NaCo₂(SeO₄)₂(OH)·H₂O (Cm) / ML-r2SCAN+U / mean electron effective mass: 0.51 m_e
NpPuS₄Tl₂ (P2/m) / ML-r2SCAN+rVV10 / mean electron effective mass: 8.0 m_e
CdPdF6 (R-3) / ML-r2SCAN+U / mean electron effective mass: 3.8 m_e
Bi4Mg3V2O14 (P-1) / ML-DFT (r2SCAN) / mean electron effective mass: 3.5 m_e
AgCs₂F₃ (C2/c) / ML-DFT (r2SCAN) / mean electron effective mass: 0.61 m_e
Cs₄P₂S₅ (Cm) / ML-r2SCAN+rVV10 / mean electron effective mass: 1.43 m_e
CsS₂Sc (I4̄2d) / ML-DFT (r2SCAN) / mean electron effective mass: 1.34 m_e
BiH₆MnSbSr (Pc) / ML-r2SCAN+U / mean electron effective mass: 0.65 m_e
As₄Ga₂MgSi (I4̄) / ML-r2SCAN+rVV10 / mean electron effective mass: 0.153 m_e
LiMgInSe3 (Cm) / ML-r2SCAN+rVV10 / mean electron effective mass: 0.244 m_e
Lu₂Mg₃O₁₅P₂Pt₂ (Fd3̄m) / ML-DFT (r2SCAN) / mean electron effective mass: 1.15 m_e
AgCs₂PaSe₄ (P2/m) / ML-DFT (r2SCAN) / mean electron effective mass: 7.1 m_e
C₂₆H₂₂MnN₁₂ (P1̄) / ML-r2SCAN+rVV10 / mean electron effective mass: 7.7 m_e
K2SeCl4 (P42/mmc) / ML-r2SCAN+rVV10 / mean electron effective mass: 1.14 m_e
SrHo2Te4 (Pnma) / ML-r2SCAN+rVV10 / mean electron effective mass: 0.43 m_e
GaLaMg₂O₅ (Cmcm) / ML-DFT (r2SCAN) / mean electron effective mass: 0.45 m_e
AgCs₂F₆Zn (C2) / ML-DFT (r2SCAN) / mean electron effective mass: 6.0 m_e
Be₅CdCoMn₅O₁₂ (P2₁/m) / ML-r2SCAN+U / mean electron effective mass: 0.54 m_e
Ga4Co2Bi2Se9S3 (P21) / ML-r2SCAN+U / mean electron effective mass: 3.8 m_e
Na3CaY3Te7 (R3m) / ML-r2SCAN+rVV10 / mean electron effective mass: 0.51 m_e
C₁₂H₉BrN₂O₂S (P1̄) / ML-r2SCAN+rVV10 / mean electron effective mass: 7.1 m_e
Br₂F₂Nb (P2₁/c) / ML-r2SCAN+U+rVV10 / mean electron effective mass: 8.6 m_e
AlB₃Be₆Ga₈Ge₆N₂₄ (P1) / ML-DFT (r2SCAN) / mean electron effective mass: 0.32 m_e
actinium oxide (R3̄) / ML-DFT (r2SCAN) / mean electron effective mass: 0.44 m_e